Machine-learning estimates for materials that may not exist (not first-principles results).

[ML-DFT (r2SCAN)] hafnium diboride (HfB2) (I41/amd, no. 141): resistivity ρ at 300 K = 6 micro-ohm cm
[ML-DFT-PBEsol] RuPd7 (Fm-3m, no. 225): resistivity ρ at 300 K = 18 micro-ohm cm
[ML-DFT-PBEsol] Li7MgCu4Ge3Si (P-42m, no. 111): resistivity ρ at 300 K = 8 micro-ohm cm
[ML-DFT (r2SCAN)] NaFe2Ru2N4 (P21/c, no. 14): resistivity ρ at 300 K = 86 micro-ohm cm
[ML-DFT-PBEsol] AlCo3 (R32, no. 155): resistivity ρ at 300 K = 18 micro-ohm cm
[ML-DFT (r2SCAN)] BaAl2 (Imma, no. 74): resistivity ρ at 300 K = 49 micro-ohm cm
[ML-DFT (r2SCAN)] Fe11Co5 (P2/c, no. 13): resistivity ρ at 300 K = 4.5 micro-ohm cm
[ML-DFT (r2SCAN)] SrLa2Pd (Cmcm): resistivity ρ at 300 K = 100 micro-ohm cm
[ML-DFT (r2SCAN)] Hf2Mg3N4 (C2/m, no. 12): resistivity ρ at 300 K = 37 micro-ohm cm
[ML-DFT (r2SCAN)] Th4Be2AsC3 (R-3m): resistivity ρ at 300 K = 47 micro-ohm cm
[ML-DFT (r2SCAN)] YB (Cmcm, no. 63): resistivity ρ at 300 K = 27 micro-ohm cm
[ML-DFT-PBEsol] ScAg6SiP3 (P-6): resistivity ρ at 300 K = 53 micro-ohm cm
[ML-DFT-PBEsol] Pr2GeAs (Cmcm, no. 63): resistivity ρ at 300 K = 53 micro-ohm cm
[ML-DFT-PBEsol] Fe10GaB3 (Fm-3m, no. 225): resistivity ρ at 300 K = 69 micro-ohm cm
[ML-DFT (r2SCAN)] EuDy14In2Cu14Pb7 (Pc, no. 7): resistivity ρ at 300 K = 73 micro-ohm cm
[ML-DFT-PBEsol] Ti4BN3 (P2/c): resistivity ρ at 300 K = 25 micro-ohm cm
[ML-DFT-PBEsol] AlAs2Rh12 (P1, no. 1): resistivity ρ at 300 K = 68 micro-ohm cm
[ML-DFT (r2SCAN)] La2Ni5In5 (Pmmm, no. 47): resistivity ρ at 300 K = 33 micro-ohm cm
[ML-DFT-PBEsol] Ta4Co6CuP5 (P4/mcc): resistivity ρ at 300 K = 80 micro-ohm cm
[ML-DFT (r2SCAN)] cubic praseodymium dihydride: resistivity ρ at 300 K = 20 micro-ohm cm
[ML-DFT (r2SCAN)] Cs3Ti2Tl2C16 (P-3m1): resistivity ρ at 300 K = 17 micro-ohm cm
[ML-DFT (r2SCAN)] GdCoSi (P4/nmm, no. 129): resistivity ρ at 300 K = 36 micro-ohm cm
[ML-DFT-PBEsol] ordered Hf0.5Zr0.5Sc5As2.5P2.5 (P-31m, no. 162): resistivity ρ at 300 K = 23 micro-ohm cm
[ML-DFT (r2SCAN)] ZrMn4B2 (Cmmm, no. 65): resistivity ρ at 300 K = 34 micro-ohm cm
[ML-DFT (r2SCAN)] Sc14As7Se5 (P2221, no. 17): resistivity ρ at 300 K = 94 micro-ohm cm
[ML-DFT (r2SCAN)] Sr6Zn3Ge3Pt2 (P-6m2, no. 187): resistivity ρ at 300 K = 58 micro-ohm cm
[ML-DFT (r2SCAN)] In3O4 (Cmmm, no. 65): resistivity ρ at 300 K = 22 micro-ohm cm
[ML-DFT-PBEsol] Dy2ZrN2 (Immm): resistivity ρ at 300 K = 27 micro-ohm cm
[ML-PBEsol + SOC] filled skutterudite LaCo4P12: resistivity ρ at 300 K = 102 micro-ohm cm
[ML-DFT-PBEsol] FePt3 (Pm-3m, no. 221): resistivity ρ at 300 K = 13 micro-ohm cm
[ML-DFT-PBEsol] Sc4Pd5Al5 (Cmcm, no. 63): resistivity ρ at 300 K = 58 micro-ohm cm
[ML-DFT (r2SCAN)] Zr2Cu2P3 (P21/m): resistivity ρ at 300 K = 41 micro-ohm cm